Machine-learning estimates, not calculations

crystal  method  remark  work of separation [J/m²]
Pd(111) coating on TiSi$_2$(010) (C54 structure)  estimated r²SCAN+rVV10  this method has passed no lab check, and failed one on pairs that react  4.21
hexagonal close-packed Lu(0001) grown on cubic YZn(100)  estimated r²SCAN+rVV10  -  2.72
Ru(0001) coating on GaPO$_4$(01−12) (berlinite type)  estimated r²SCAN+rVV10  this method failed a lab check: a work of adhesion's change between two substrates  1.3
cubic ZnS(111)A grown on tetragonal BaWO$_4$(001)  estimated r²SCAN+rVV10  -  0.4
cubic LuRh$_2$(111) grown on orthorhombic CoB(001)  estimated r²SCAN+rVV10  -  4.54
tetragonal ZrSiS(001) grown on anti-ThCr2Si2-type Gd$_2$BiO$_2$(103)  estimated r²SCAN+rVV10  -  0.89
cubic Laves phase HfMo$_2$(100) grown on hexagonal GaN(11-20)  estimated r²SCAN+rVV10  this method failed a lab check: work of separation  3.6
hexagonal LaCu$_2$(10-11) grown on hexagonal LaSeF(10-12)  estimated r²SCAN+rVV10  this method failed a lab check: work of separation  1.53
Tl(0001) coating on HfC(001) (rock salt type)  estimated r²SCAN+rVV10  this method has passed no lab check, and failed one on pairs that react  1.16
tetragonal Mo$_2$N(001) grown on cubic Rb$_2$O(100)  estimated r²SCAN+rVV10  this method failed a lab check: work of separation  0.43
pyrite CuS$_2$(100) grown on cubic BaSnO$_3$(110)  estimated r²SCAN+rVV10  this method failed a lab check: work of separation  0.78
ilmenite-type CaSnO$_3$(0001) grown on rhombohedral La$_4$Ti$_3$O$_{12}$(01-12)  estimated r²SCAN+rVV10  -  2.02
tetragonal MoO$_2$(100) grown on orthorhombic Zr$_2$Se(100)  estimated r²SCAN+rVV10  -  1.54
cubic CsCl(110) grown on P-AuBr(001)  estimated r²SCAN+rVV10  -  0.2
Fd-3m LaNi2(100) on Ia-3 Lu2O3(100)  estimated r²SCAN+rVV10  this method failed a lab check: work of separation  2.19
hexagonal Be(0001) grown on orthorhombic Zn$_2$SnO$_4$(011) [spinel (111)]  estimated r²SCAN+rVV10  this method failed a lab check: work of separation  3.06
Im-3m Mo(110) on C2/m In2Ge2O7(010)  estimated r²SCAN+rVV10  this method failed a lab check: work of separation  2.33
Pm-3m LaAlO3(100) on Fm-3m MgS(100)  estimated r²SCAN+rVV10  -  1.08
hexagonal InN(11-20) grown on orthorhombic LaYO$_3$(001)  estimated r²SCAN+rVV10  -  1.66
cubic HoTl(111) grown on rhombohedral AlF$_3$(0001)  estimated r²SCAN+rVV10  this method failed a lab check: work of separation  1.6
NaCl-type NdTe(100) grown on orthorhombic Cu$_2$GeTe$_3$(010)  estimated r²SCAN+rVV10  -  0.8
P63/mmc Os(10-11) on R-3m RbSmSe2(10-11)  estimated r²SCAN+rVV10  this method failed a lab check: work of separation  1.41
cubic MgAg(100) grown on rhombohedral Sb(0001)  estimated r²SCAN+rVV10  -  0.87
Pb(001) coating on ZnAl$_2$O$_4$(001) (spinel type)  estimated r²SCAN+rVV10  this method failed a lab check: a work of adhesion's change between two substrates  0.41
orthorhombic Ca$_3$VN$_3$(010) grown on orthorhombic RuGa$_2$(010)  estimated r²SCAN+rVV10  -  1.53
layered LiNbO$_2$(0001) grown on orthorhombic LaFeO$_3$(110)  estimated r²SCAN+rVV10  -  1.62
W(110) coating on OsB$_2$(110) (ruthenium diboride type)  estimated r²SCAN+rVV10  this method has passed no lab check, and failed one on pairs that react  5.23
NaCl-type ThP(100) grown on MAX-phase Ti$_2$GaN(0001)  estimated r²SCAN+rVV10  -  2.89
β-Co(110) grown on monoclinic LaNbO$_4$(110)  estimated r²SCAN+rVV10  this method failed a lab check: work of separation  1.03
Fm-3m Pd(100) on Fd-3m ZrW2(110)  estimated r²SCAN+rVV10  -  5.46
tetragonal LaOCl(001) grown on tetragonal YPO$_4$(110)  estimated r²SCAN+rVV10  -  0.46
monoclinic BiSe$_2$(100) grown on orthorhombic Au$_2$O$_3$(110)  estimated r²SCAN+rVV10  -  1.77